Please note that all values here are machine-learned estimates of the indicated method's results, not actual calculations or measurements. Some random noise has been added.

With the ML-r2SCAN functional, the interfacial segregation energy (energy at the preferred interface site, taking the semiconductor interior as zero) for the B-on-Si substitution at the junction of Er and Si(111) (remark: an idealized interface) works out to about -0.7 eV.
Checked the ML-r2SCAN segregation energy (final minus initial energy as the dopant leaves the semiconductor interior for the best interface site) for an interface between PdGe and Ge(111) containing one Zn atom in an interstitial position (remark: an idealized interface) and got -2.52 eV.
For a system consisting of a substitutional Be atom sitting between the CuGa2 film and the Ge(111) surface (remark: an idealized interface), the ML-r2SCAN energy of segregation (dopant at the optimal interface site minus dopant in the semiconductor) is -0.05 eV.
At the ML-r2SCAN level, the segregation energy (energy change on moving the dopant from inside the semiconductor to its most stable interface site) for a single Hf interstitial sitting between the Ga film and the Si(110) surface (remark: an idealized interface) is -3.0 eV.
For S occupying one Ge site in the interfacial region of TaPd3/Ge(111) (remark: an idealized interface), the ML-r2SCAN best-site segregation energy (interface minus semiconductor interior) is -2.1 eV.
Evaluating the segregation energy (negative when the best interface site is more stable than a site inside the semiconductor) for an extra S atom between lattice sites at the plane of contact between Ta (bcc) and Si(001) (remark: an idealized interface) with ML-r2SCAN gives about -2.1 eV.
With ML-r2SCAN, the interface segregation energy (lowest-energy interface site minus semiconductor bulk site) for a single Sn atom replacing Ge at the Ge(111) face beneath a layer of Li (remark: an idealized interface) is -0.3 eV.
Turning to a single Te atom replacing Si at the interface of IrSi on SiGe(110) (remark: an idealized interface), the ML-r2SCAN dopant segregation energy amounts to -2.14 eV.
Estimated segregation energy for N at a site normally held by Si placed at the ZrVSi-on-Si(110) interface (remark: an idealized interface) (ML-r2SCAN): -3.4 eV.
The predicted minimum segregation energy (interface minus semiconductor interior, at the most favourable site) for an interstitial Cl atom at the interface that Si(111) forms with Yb (fcc) (remark: an idealized interface), using ML-r2SCAN, is -4.5 eV.
Note on Se substituting for Si at the boundary between Si(110) and a film of Sn (remark: an idealized interface): bulk-to-interface segregation energy with ML-r2SCAN is -2.17 eV.
For the dopant segregation energy (positive if the dopant prefers the semiconductor interior to every interface site) of the vanadium interstitial at the plane of contact between NiAl and Ge(110) (remark: an idealized interface), ML-r2SCAN yields -2.7 eV.
The entry for interstitial Pd at the buried interface of Li-covered Si(111) (remark: an idealized interface) records the ML-r2SCAN solute segregation energy (energy with the dopant at its preferred interface site less that with it in the semiconductor) as about -1.7 eV.
For a substitutional In atom at an interface site in the BaSi (relaxed from COD 2311051)/Si(001) stack (remark: an idealized interface), the segregation energy (negative when the best interface site is more stable than a site inside the semiconductor) at the ML-r2SCAN level of theory is -2.46 eV.
If you need the segregation energy (minimum dopant energy over interface sites minus its energy within the semiconductor) for an extra Zn atom between lattice sites at the junction of Ni3Ge and Si(110) (remark: an idealized interface), ML-r2SCAN gives -2.3 eV.
For an interface between Ni2Ge and Si(110) containing S at a site normally held by Si (remark: an idealized interface), we find the ML-r2SCAN solute segregation energy (energy with the dopant at its preferred interface site less that with it in the semiconductor) to be -1.99 eV.
Within the ML-r2SCAN approximation, the segregation energy (final minus initial energy as the dopant leaves the semiconductor interior for the best interface site) for a single Ti interstitial at the interface between Pt2Si (ThH2 type) and Si(111) (remark: an idealized interface) takes the value -2.46 eV.
The bulk-to-interface segregation energy that ML-r2SCAN assigns to substitutional Te sitting between the amorphous Mg0.8Al0.2O1.1 film and the Si(001) surface (remark: an idealized interface; a learned potential made the glass) is about -0.42 eV.
